Compound; Space group; Case; Theory; Remark; Result
Cu₃Pb; Cmcm; -; ML-r²SCAN; -; highest phonon frequency 206 cm-1
C₃H₂CuN₇; P2₁/c; -; ML-r2SCAN+rVV10; -; electron density of states mass 7.1 m_e
Nb₁₂AlCr₃O₃₆; P3̄; -; ML-r²SCAN; -; distance to the next conduction band of its spin 0.01 eV
LiMn₃(HPtO₃)₆(PtO₃)₂; R3̄; -; ML-r2SCAN+U; -; log moment slope with log volume 0.23
SrIn₂O₄; Cmcm; -; ML-r²SCAN; -; electron polaron mass 0.334 m_e
Sr₇Hf(BO₃)₆; R3̄; Se_O defect, in the growth that favours it most; ML-r2SCAN with HSE06 band edges; further charges may be stable; formation energy with Fermi level at valence band top (charge 0) 1.36 eV
Li4UF8; Pnma; -; ML-r2SCAN+U shifted to the HSE06 gap; -; predicted onset above band gap 1.376 eV
ScPtSb; F4̄3m; -; ML-r2SCAN and HSE06; -; largest harvesting figure 0.18 GPa
TiRh₃–AlAs (001) interface; -; -; ML-r2SCAN with HSE06 band edges; this method failed a lab check; hole barrier 1.11 eV
CaCo2O4; Pnma; F on O's site, in the growth that favours it most; ML-r2SCAN with HSE06 band edges; further charges may be stable; formation energy with Fermi level at valence band top (charge 0) 1.96 eV
Ta₆MoZn; I4/mmm; -; ML-r²SCAN; -; interband ε2 (3 eV) 17.4
MnCdO3; R-3; -; ML-PBEsol+U; -; reflectance below the gap 0.223